Surrogate-model predictions

HfSi2(111) (C49 type) with a La(001) overlayer by surrogate r²SCAN+rVV10 (remark: this method has passed no lab check, and failed one on pairs that react) => work of separation 2.91 J/m²
GdTaO4(001) on a La2Sn2O7(100) substrate by surrogate r²SCAN+rVV10 => work of separation 1.53 J/m²
Ni3P(110) on a Tm(10-11) substrate by surrogate r²SCAN+rVV10 => work of separation 3.64 J/m²
Pd2Ge(10-10) on a RuB2(001) substrate by surrogate r²SCAN+rVV10 => work of separation 3.61 J/m²
NbTe2(20-1) on a rhombohedral Ga2O3(01-12) substrate by surrogate r²SCAN+rVV10 (remark: this method failed a lab check: work of separation) => work of separation 0.4 J/m²
SmRh(110) on a CaCd2Sb2(10-11) substrate by surrogate r²SCAN+rVV10 (remark: this method failed a lab check: work of separation) => work of separation 1.45 J/m²
YCo5(10-10) on a Pt2Ge3(100) substrate by surrogate r²SCAN+rVV10 => work of separation 3.72 J/m²
SnF3(111) on a 4H SiC(0001)B substrate by surrogate r²SCAN+rVV10 => work of separation 1.83 J/m²
α-W(110) on a BaO2(001) substrate by surrogate r²SCAN+rVV10 (remark: this method failed a lab check: work of separation) => work of separation 4.4 J/m²
HfC(100) on a MgO(100) substrate by surrogate r²SCAN+rVV10 (remark: this method failed a lab check: work of separation) => work of separation 0.68 J/m²
Rb2SnCl6(111) on a Pd3P2S8(0001) substrate by surrogate r²SCAN+rVV10 => work of separation 0.12 J/m²
Pd3Te2(110) on a TlInSe2(100) substrate by surrogate r²SCAN+rVV10 (remark: this method failed a lab check: work of separation) => work of separation 0.7 J/m²
Pnma ThS2(100) on P4/nmm LaOBr(001) by surrogate r²SCAN+rVV10 => work of separation 0.23 J/m²
FeB(001) on a LaRh2(110) substrate by surrogate r²SCAN+rVV10 => work of separation 3.24 J/m²
Pbam Bi2Al4O9(010) on P-4m2 Si3Ge(112) [diamond structure (110)] by surrogate r²SCAN+rVV10 => work of separation 1.39 J/m²
TiSi-terminated Ti5Si3(10−11) (Mn5Si3 type) with a Tl(0001) overlayer by surrogate r²SCAN+rVV10 (remark: this method has passed no lab check, and failed one on pairs that react) => work of separation 1.55 J/m²
CoSi2(110) on a LaSF(001) substrate by surrogate r²SCAN+rVV10 (remark: this method failed a lab check: work of separation) => work of separation 1.09 J/m²
Cs(110) on a LaGa2(10-12) substrate by surrogate r²SCAN+rVV10 => work of separation 0.76 J/m²
Fm-3m Au(100) on Fd-3m HfW2(100) by surrogate r²SCAN+rVV10 => work of separation 4.52 J/m²
C2/m HgCdO2(100) on Immm Sr2PdO3(001) by surrogate r²SCAN+rVV10 => work of separation 0.88 J/m²
HfC(100) on a TiTe2(0001) substrate by surrogate r²SCAN+rVV10 => work of separation 0.77 J/m²
Co2MnGa(111) on a Ti3AlN(100) substrate by surrogate r²SCAN+rVV10 => work of separation 4.35 J/m²
Hf5Ge3(10-10) on a Bi(01-12) substrate by surrogate r²SCAN+rVV10 => work of separation 2.28 J/m²
C2/m Pt3Si(10-1) on P63/mmc V2AlC(0001) by surrogate r²SCAN+rVV10 => work of separation 4.6 J/m²
BaWO4(001) (scheelite type) with an Y(0001) overlayer by surrogate r²SCAN+rVV10 (remark: this method failed a lab check: a work of adhesion's change between two substrates) => work of separation 1.28 J/m²
Cu2SnTe3(101) on a CaCrO4(100) substrate by surrogate r²SCAN+rVV10 (remark: this method failed a lab check: work of separation) => work of separation 0.51 J/m²
Na(110) on a Mo3B2(100) substrate by surrogate r²SCAN+rVV10 => work of separation 1.54 J/m²
BiNbO4(010) on a MoSe2(0001) substrate by surrogate r²SCAN+rVV10 => work of separation 0.27 J/m²
SrIn2P2(0001) on a K2SnCl6(110) substrate by surrogate r²SCAN+rVV10 => work of separation 0.91 J/m²
ScPd3(110) on a Ti8Se3(20-1) substrate by surrogate r²SCAN+rVV10 => work of separation 4.29 J/m²
CrB(010) on a Ce2N2Se(01-11) substrate by surrogate r²SCAN+rVV10 (remark: this method failed a lab check: work of separation) => work of separation 2.42 J/m²
Al(111) on a Ta2Si(101) substrate by surrogate r²SCAN+rVV10 => work of separation 3.45 J/m²